Approximate values from a learned model for materials that may not exist (not simulated directly).

- BeCrO4 in P2/c, Rh on O's site, in the growth that favours it most: ML-r²SCAN with HSE06 band edges (remark: further charges may be stable) defect formation energy E^f for a mid-gap Fermi level 3.83 eV
- BaP3 in C2/m, Si on P's site, in the growth that favours it most: ML-r²SCAN+rVV10 with HSE06 band edges (remark: further charges may be stable) defect formation energy E^f for a mid-gap Fermi level 1.14 eV
- Sb$_2$S$_6$O$_{21}$ in P-1, No. 2, C-on-Sb substitution, at the chemical potential limit most favorable to the defect: ML-r²SCAN+rVV10 with HSE06 band edges (remark: further charges may be stable) defect formation energy E^f for a mid-gap Fermi level 1.92 eV
- Si2ON2 in Cmc21, P on N's site: an ML model of the study of a defect (r²SCAN, against HSE06's band edges) (remark: further charges may be stable) formation energy of the defect with the Fermi level at mid-gap, under growth conditions that favour it 2.35 eV
- Ga$_4$SiO$_8$ in C2/m, No. 12, Ni-on-Si substitution, at the chemical potential limit most favorable to the defect: ML-r²SCAN with HSE06 band edges (remark: further charges may be stable) defect formation energy E^f for a mid-gap Fermi level 0.62 eV
- PtSb$_4$S$_7$ in P2$_1$/m, No. 11, Ni-on-Pt substitution, at the chemical potential limit most favorable to the defect: ML-r²SCAN+rVV10 with HSE06 band edges (remark: further charges may be stable) defect formation energy E^f for a mid-gap Fermi level 0.28 eV
- ordered AgIn$_{0.5}$Al$_{0.5}$Se$_2$ in I-4, No. 82, Si-on-Al substitution, at the chemical potential limit most favorable to the defect: ML-r²SCAN+rVV10 with HSE06 band edges (remark: further charges may be stable) defect formation energy E^f for a mid-gap Fermi level 0.38 eV
- Ra$_3$MgSb$_2$O$_9$ in P6$_3$/mmc, No. 194, N-on-O substitution, at the chemical potential limit most favorable to the defect: ML-r²SCAN with HSE06 band edges (remark: further charges may be stable) defect formation energy E^f for a mid-gap Fermi level 2.92 eV
- Sr$_6$Bi$_2$Al$_4$O$_{15}$ in C2, No. 5, Sr vacancy, at the chemical potential limit most favorable to the defect: ML-r²SCAN with HSE06 band edges (remark: further charges may be stable) defect formation energy E^f for a mid-gap Fermi level 0.59 eV
- beryllium telluride (BeTe) in P6$_3$mc, No. 186, H interstitial, at the chemical potential limit most favorable to the defect: ML-r²SCAN with HSE06 band edges (remark: further charges may be stable) defect formation energy E^f for a mid-gap Fermi level 1.64 eV
- MgBeSn2P4 in I-4, Mg vacancy, in the growth that favours it most: ML-r²SCAN+rVV10 with HSE06 band edges (remark: further charges may be stable) defect formation energy E^f for a mid-gap Fermi level 2.24 eV
- silver bismuth selenide (AgBiSe$_2$) in R-3m, No. 166, Br-on-Se substitution, at the chemical potential limit most favorable to the defect: ML-r²SCAN with HSE06 band edges (remark: further charges may be stable) defect formation energy E^f for a mid-gap Fermi level 0.52 eV